Learned estimates of DFT results for known or invented materials (not calculations)

Task: estimate the ML-hybrid DFT (HSE06) result for C10H11NO3S (P-1, #2).
Answer: estimated band gap 4.27 eV

Task: estimate the ML-HSEsol result for Si2Sn7Ge7F64 (Fmmm, #69).
Answer: estimated band gap 6.49 eV

Task: estimate the ML-hybrid DFT (HSE06) result for KHBr (P21/c).
Answer: estimated band gap 6.33 eV

Q: What does ML-hybrid DFT (HSE06) give for Be4O7S (P1, #1)?
A: The estimated band gap is 7.81 eV.

Task: estimate the ML-hybrid DFT (HSE06) result for Sn(NH3)2Br2 (R-3m).
Answer: estimated band gap 3.34 eV

Task: estimate the ML-hybrid DFT (HSE06) result for HgBiO2Cl (C2/m, #12).
Answer: estimated band gap 3.01 eV

Task: estimate the ML-hybrid DFT (HSE06) result for In4GdBa4RbO12 (Cmmm, #65).
Answer: estimated band gap 2.55 eV

Task: estimate the ML-hybrid DFT (HSE06) result for Fr2XeF6 (Cmce, #64).
Answer: estimated band gap 3.43 eV

Q: What does ML-hybrid DFT (HSE06) give for Nb2O3Br3 (Pmmm)?
A: The estimated band gap is 1.27 eV.

Task: estimate the ML-HSE06+D3 result for Mg4GeTeSe3O (P-1, #2).
Answer: estimated band gap 1.41 eV

Task: estimate the ML-hybrid DFT (HSE06) result for AlFe4Ta3Te2 (Imm2, #44).
Answer: estimated band gap 1.31 eV

Q: What does ML-hybrid DFT (HSE06) give for RaGe6N8 (Imm2, #44)?
A: The estimated band gap is 4.10 eV.

Task: estimate the ML-hybrid DFT (HSE06) result for Sc6CrZnY2 (P-1, #2).
Answer: estimated band gap 0.00 eV

Q: What does ML-hybrid DFT (HSE06) give for CrMgLaSrO6 (P321, #150)?
A: The estimated band gap is 1.82 eV.

Q: What does ML-hybrid DFT (HSE06) give for Na2Be2Si3O9 (P21/c)?
A: The estimated band gap is 6.97 eV.

Task: estimate the ML-hybrid DFT (HSE06) result for Ti7V21SnRh5 (C2).
Answer: estimated band gap 0.00 eV

Task: estimate the ML-hybrid DFT (HSE06) result for PSe3O8H (P2_1/c, #14).
Answer: estimated band gap 5.00 eV

Task: estimate the ML-hybrid DFT (HSE06) result for WTl2CsBr8 (P2/m, #10).
Answer: estimated band gap 0.31 eV

Task: estimate the ML-hybrid DFT (HSE06) result for UGdH2I4 (P-1, #2).
Answer: estimated band gap 1.76 eV

Task: estimate the ML-hybrid DFT (HSE06) result for Sn2AuRbTe2Se2 (C2, #5).
Answer: estimated band gap 1.44 eV

Task: estimate the ML-hybrid DFT (HSE06) result for W3Zn3Li2O4N4 (P-4, #81).
Answer: estimated band gap 1.73 eV

Task: estimate the ML-hybrid DFT (HSE06) result for Sm3Na9Si12O32F2 (P-1, #2) (remark: 4f levels left out).
Answer: estimated band gap 6.42 eV

Task: estimate the ML-hybrid DFT (HSE06) result for CdPb2BaF8 (Pmmm, #47).
Answer: estimated band gap 5.19 eV

Task: estimate the ML-evGW0 result for CuAgBaGeTe4 (P3_1, #144).
Answer: estimated band gap 1.05 eV

Task: estimate the ML-hybrid DFT (HSE06) result for Ta4LaPt (P2/m, #10).
Answer: estimated band gap 0.00 eV

Q: What does an ML model of an optimally tuned hybrid with spin-orbit coupling give for Ta6Al2O11 (P-3m1, #164)?
A: The estimated band gap is 1.73 eV.

Task: estimate the ML-hybrid DFT (HSE06) result for Ga2AgLiCl8 (P-3, #147).
Answer: estimated band gap 4.79 eV

Q: What does ML-GW (G0W0 from r2SCAN) give for Sc3YC6N12 (Fdd2, #43)?
A: The estimated band gap is 5.00 eV.

Q: What does an ML model of an optimally tuned hybrid with spin-orbit coupling give for CuTaO3 (C2/m)?
A: The estimated band gap is 3.45 eV.

Q: What does ML-hybrid DFT (HSE06) give for Pd2AgTe4 (P2/m, #10)?
A: The estimated band gap is 0.00 eV.

Q: What does ML-hybrid DFT (HSE06) give for CaAgCrF6 (P-31c)?
A: The estimated band gap is 4.90 eV.

Task: estimate the ML-hybrid DFT (HSE06) result for Lu2CaO4 (Fd-3m, #227).
Answer: estimated band gap 5.37 eV